1. La3SiI3 in P-62m: ML-r2SCAN+rVV10 formation energy per atom -1.4 eV per atom